Machine-learning estimates

Crystal & Space group & System & Functional & Result \\
\hline
monoclinic Sr$_{2}$Si$_{2}$Se$_{5}$ & P2$_{1}$/c, #14 & temperature: 300 K & ML-r2SCAN+rVV10 & monoisotopic lattice thermal conductivity 1.22 W/(m K) \\
BaZnO3 & Pnma & temperature: 300 & ML-r²SCAN & κ$_{L}$ (avg., isotopically pure, 300 K, r2SCAN-BTE) 2.81 W/(m K) \\
monoclinic K$_{2}$SrPbCl$_{6}$ & P2$_{1}$/c, #14 & temperature: 300 K & ML-r2SCAN+rVV10 & monoisotopic lattice thermal conductivity 0.59 W/(m K) \\
triclinic Mg$_{2}$Al$_{3}$Ag$_{3}$HgO$_{9}$ & P$\bar{1}$, #2 & temperature: 300 & ML-r²SCAN & κ$_{L}$ (avg., isotopically pure, 300 K, r2SCAN-BTE) 6.2 W/(m K) \\
monoclinic Be$_{4}$CoCuO$_{7}$ & P2$_{1}$/c, #14 & - & ML-r²SCAN & κ$_{L}$ (avg., isotopically pure, 300 K, r2SCAN-BTE) 50 W/(m K) \\
K10HfPb16W & Cmc21 & temperature: 300 & ML-r2SCAN+rVV10 & κ$_{L}$ (avg., isotopically pure, 300 K, r2SCAN-BTE) 0.34 W/(m K) \\
Ba2SrBi2 & P-3m1 & temperature: 300 & ML-r²SCAN & κ$_{L}$ (avg., isotopically pure, 300 K, r2SCAN-BTE) 0.83 W/(m K) \\
orthorhombic CuSiO$_{3}$ & Cmcm, #63 & temperature: 300 K & ML-r²SCAN & monoisotopic lattice thermal conductivity 11.4 W/(m K) \\